Machine-learning estimates, not calculations

surrogate r2SCAN gives P-site Cl with an adjacent P vacancy in the +1 charge state in InP (F-43m) (zinc-blende) a migration barrier of 2.22 eV.

surrogate r2SCAN predicts that vacancy-mediated Y diffusion in TiN (Fm-3m) (rock-salt, on N's site, paired with a vacancy of N) has an energy barrier for diffusion (excluding formation) of 3.69 eV.

estimated r2SCAN predicts that interstitial Mo atoms, q = +3 in GeO2 (P3121) (α-quartz) has a kinetic barrier to long-range diffusion of 0.96 eV.

ML-estimated r2SCAN predicts that migration of interstitial F in GaSb (F-43m) (zinc-blende, charge -1) has a migration barrier of 0.86 eV.

ML-predicted r2SCAN gives Co interstitial with charge +2 in monoclinic ZrO2 an activation energy for migration of 3.14 eV.

ML-r2SCAN predicts that the S interstitial with charge -2 in YOF (R-3m) (rhombohedral) has a migration barrier of 1.77 eV.

estimated r2SCAN gives Ru atom at an interstitial site in the 0 charge state in MoS2 (P63/mmc) (bulk 2H) a migration barrier of 1.31 eV.

ML-predicted HSE06 predicts that the S interstitial carrying total charge 0 in BeO (wurtzite) has a migration barrier of 1.57 eV.

ML-r2SCAN predicts that Y substituting B and migrating via a B vacancy with charge -3 in BN (F-43m) (zinc-blende) has a migration barrier of 3.65 eV.

estimated r2SCAN gives I_Ti bound to a nearest-neighbour Ti vacancy in Ti (P63/mmc) (hcp) a migration energy of 0.92 eV.

ML-predicted r2SCAN gives Au atom at an interstitial site [+1] in WSe2 (P63/mmc) (bulk 2H) a diffusion barrier of 0.88 eV.

ML-predicted HSE06 predicts that Cu(i)(0) in Ge (diamond-cubic) has a long-range migration barrier of 0.14 eV.

surrogate r2SCAN predicts that Mn migration by the vacancy mechanism in SiC (P63mc) (4H, on Si's site, paired with a vacancy of Si, charge -1) has an energy barrier for diffusion (excluding formation) of 4.08 eV.

ML-estimated r2SCAN predicts that interstitially diffusing N [+5] in Ga2O3 (β-phase) has a migration barrier of 1.68 eV.

estimated r2SCAN predicts that interstitial Bi [-1] in Si (Fd-3m) (diamond-cubic) has a migration barrier of 1.09 eV.

estimated r2SCAN predicts that substitutional Pd on the Pt sublattice diffusing with a Pt vacancy in fcc Pt has a migration enthalpy of 1.43 eV.